Surrogate-model predictions for materials that may not exist

Formula; Space group; Functional; Poisson ratio
hexagonal NaHf₅S₈; P-6m2; ML-r2SCAN; 0.254
tetragonal Sc₅CoSn₄; P4/mmm; ML-r2SCAN; 0.277
orthorhombic Mo₄CO₆F₇; P2₁2₁2₁; ML-r2SCAN; 0.192
tetragonal HfZn₂₃Ge₇Rh₂₈; I4mm; ML-r2SCAN; 0.326
orthorhombic Pb₆LaO₇I; Cmcm; ML-r²SCAN+rVV10; 0.285
rhombohedral Zr₉Zn₆Fe₂₄Os; R3m; ML-r2SCAN; 0.286
hexagonal Ta₄In₃; P6/mmm; ML-r2SCAN; 0.285
tetragonal Y₂AuBi₄; P-4m2; ML-r²SCAN+rVV10; 0.328
orthorhombic ScV₂Sn; Cmcm; ML-r2SCAN; 0.287
triclinic C₁₁H₁₂ClNO₄; P-1; ML-r²SCAN+rVV10; 0.323
cubic Li₂Se; Fm-3m; ML-r²SCAN+rVV10; 0.197
monoclinic CaSeF₆; P2₁/c; ML-r2SCAN; 0.186
SrCr2Fe2Te12; Im-3; ML-r2SCAN; 0.234
cubic Pd₁₁Cu₂; I-43m; ML-r2SCAN; 0.368
cubic NbMnRuGe; F-43m; ML-r2SCAN; 0.298
hexagonal CoAu₃; P6₃/mmc; ML-r2SCAN; 0.406
orthorhombic ScHg₂SbPd₁₀; Pnma; ML-r2SCAN; 0.369
monoclinic Ca₅LaS₆; C2/m; ML-r2SCAN; 0.231
orthorhombic Er₂Ir₂In; Immm; ML-r2SCAN; 0.357
Zn2FeCu18Ag2Ge; P4/mmm; ML-r2SCAN; 0.354
rhombohedral La₃Si₂Zn₇; R-3m; ML-r2SCAN; 0.273
orthorhombic Ni₅Si₃; Cmmm; ML-r2SCAN; 0.358
Si3SnO8; Immm; ML-r2SCAN; 0.245
orthorhombic Ti₄Fe₄SbP₇; Pmc2₁; ML-r2SCAN; 0.209
Zr5Se4; C2/m; ML-r2SCAN; 0.296
tetragonal Sc₃RhCo₂; P4/mmm; ML-r2SCAN; 0.258
Ca3YSc8O16; Pm; ML-r2SCAN; 0.269
monoclinic Eu₃NbO₆; P2₁/c; ML-r2SCAN; 0.312
ZnMg2; P-3m1; ML-r2SCAN; 0.331
orthorhombic LaPd₅In₂; Immm; ML-r2SCAN; 0.365
tetragonal Hf₃Fe₂Sc; P4/mmm; ML-r2SCAN; 0.275
triclinic Ga₄Ag; P-1; ML-r2SCAN; 0.380